Estimated by a model fitted to DFT

lithium (110) coating on matlockite-type lanthanum oxybromide (001) | ML-predicted r²SCAN+rVV10 (remark: this method failed a lab check: a work of adhesion's change between two substrates) | reversible work per unit area to separate the interface into two free surfaces: 0.4 J m⁻²
cubic LaRu₂ (111) on rhombohedral lanthanum aluminate (0001) | ML-predicted r²SCAN+rVV10 (remark: this method failed a lab check: work of separation) | work per unit area to separate the interface into two free surfaces: 1.8 J m⁻²